Output of a DFT surrogate for known or invented materials (not simulated directly)

a-Si0.56Al0.26La0.18O1.78 / ML-r2SCAN meta-GGA (remark: a learned potential made the glass) / form. energy -3.13 eV atom⁻¹
a-As10S76Se11Si3 / ML-r2SCAN+D3 (remark: a learned potential made the glass) / form. energy -0.03 eV atom⁻¹
a-Al0.65Si0.29La0.06O1.645 / ML-r2SCAN meta-GGA (remark: a learned potential made the glass) / form. energy -3.10 eV atom⁻¹
amorphous Si61Al32Ta7 oxynitride with 24% N / ML-r2SCAN meta-GGA (remark: a learned potential made the glass) / form. energy -2.45 eV atom⁻¹
a-GeYTaOxNy (Ge:Y:Ta = 59:37:4, O:N = 78:22) / ML-r2SCAN meta-GGA (remark: a learned potential made the glass) / form. energy -2.35 eV atom⁻¹
a-As26S13Se39Si22 / ML-r2SCAN+D3 (remark: a learned potential made the glass) / form. energy -0.25 eV atom⁻¹
50TiO₂–16.3La₂O₃–26.7MgO–7SiO₂ glass (mol%) / ML-r2SCAN meta-GGA (remark: a learned potential made the glass) / form. energy -3.20 eV atom⁻¹
a-Ge0.93Ti0.07O2 / ML-r2SCAN meta-GGA (remark: a learned potential made the glass) / form. energy -2.16 eV atom⁻¹
a-SiSrOxNy (Si:Sr = 73:27, O:N = 83:17) / ML-r2SCAN meta-GGA (remark: a learned potential made the glass) / form. energy -2.69 eV atom⁻¹
a-Si0.66Mg0.2Ti0.07Ta0.07O1.835 / ML-r2SCAN meta-GGA (remark: a learned potential made the glass) / form. energy -2.93 eV atom⁻¹
a-Y0.45Sr0.35Si0.2O1.425 / ML-r2SCAN meta-GGA (remark: a learned potential made the glass) / form. energy -3.40 eV atom⁻¹
amorphous Se91La9 oxynitride with 15% N / ML-r2SCAN meta-GGA (remark: a learned potential made the glass) / form. energy -1.50 eV atom⁻¹
amorphous Ta70Se23Ti7 oxide / ML-r2SCAN meta-GGA (remark: a learned potential made the glass) / form. energy -2.56 eV atom⁻¹
amorphous Ge13Si7Te72Se8 / ML-r2SCAN+D3 (remark: a learned potential made the glass) / form. energy 0.04 eV atom⁻¹
a-Ga10Ge16S74 / ML-r2SCAN+D3 (remark: a learned potential made the glass) / form. energy -0.24 eV atom⁻¹
a-Al0.51La0.26Ge0.14Sr0.09O1.525 / ML-r2SCAN meta-GGA (remark: a learned potential made the glass) / form. energy -3.17 eV atom⁻¹
a-TaGaAlOxNy (Ta:Ga:Al = 44:43:13, O:N = 60:40) / ML-r2SCAN meta-GGA (remark: a learned potential made the glass) / form. energy -1.96 eV atom⁻¹
a-Ge25S27Si15Te33 / ML-r2SCAN+D3 (remark: a learned potential made the glass) / form. energy -0.18 eV atom⁻¹
amorphous Si76Sr15Y9 oxynitride with 12% N / ML-r2SCAN meta-GGA (remark: a learned potential made the glass) / form. energy -2.81 eV atom⁻¹
a-SiYMgOxNy (Si:Y:Mg = 79:18:3, O:N = 72:28) / ML-r2SCAN meta-GGA (remark: a learned potential made the glass) / form. energy -2.47 eV atom⁻¹
a-As71S16Si13 / ML-r2SCAN+D3 (remark: a learned potential made the glass) / form. energy -0.07 eV atom⁻¹
a-Ge30S8Se62 / ML-r2SCAN+D3 (remark: a learned potential made the glass) / form. energy -0.17 eV atom⁻¹
a-SiScAlOxNy (Si:Sc:Al = 66:17:17, O:N = 60:40) / ML-r2SCAN meta-GGA (remark: a learned potential made the glass) / form. energy -2.26 eV atom⁻¹
a-As10S16Sb8Se66 / ML-r2SCAN+D3 (remark: a learned potential made the glass) / form. energy 0.03 eV atom⁻¹